Estimates, from a fitted model

Columns: ML-estimated coefficient of thermal conductivity [W/(m K)]; ML-estimated heat of formation [eV atom⁻¹]; ML-estimated temperature of fusion [K]; ML-estimated volume per atom [Å^3]
RbHI2 [I4/mcm] = 0.73 -0.96 481 37
Li0.34Ag0.66InSe2 = 0.84 -0.63 1111 26
Sr17Eu16Ni8Pt4O57 = 2.69 -2.74 1894 13.6
Hg0.18Cd0.82Te = 1.24 -0.44 1197 34
LiBr$_{0.9}$Cl$_{0.1}$ = 1.27 -1.84 801 21
MnO$_{3}$F = 2.37 -1.21 381 12.8
BiMn$_{3}$O$_{9}$ = 5.9 -1.61 1424 10.6
TlIn$_{0.6}$Fe$_{0.4}$Te$_{2}$ = 0.471 -0.33 865 32
Cs$_{3}$Bi$_{2}$I$_{6}$Br$_{3}$ = 0.201 -1.12 869 44
CsMg$_{2}$Se$_{3}$ = 1.23 -1.47 1309 31
rhenium tetrafluoride (ReF$_{4}$) = 2.73 -2.12 668 13.3
YNi2P = 11.1 -0.98 1645 14.9
Ba$_{3}$Er$_{7}$AgSe$_{14}$ = 0.90 -2.05 1722 27
Mg$_{0.89}$Zn$_{0.11}$O = 9.4 -2.97 2450 9.4
KCdGaTe$_{3}$ = 0.73 -0.70 947 33
Cu$_{0.45}$Ag$_{0.5}$In$_{0.25}$Y$_{0.75}$Te$_{2}$ = 0.73 -0.87 1264 28
KTb(WO4)2 = 2.85 -2.71 1590 13.3
PbSe$_{0.01}$O$_{0.99}$ = 2.61 -1.13 1095 19.9
Pr$_{3}$YbBi$_{5}$ = 8.3 -0.99 1539 31
LiBe$_{2}$F$_{5}$ = 3.99 -3.47 746 11.0
Nd$_{6}$Sn$_{4}$S$_{17}$ = 1.22 -1.57 1567 22
TlAsO$_{2}$ = 1.60 -1.16 763 18.6
SnSiO4 = 19.6 -2.50 1794 11.6
BeAl$_{1.98}$Ga$_{0.02}$O$_{4}$ = 26.7 -3.41 2143 8.1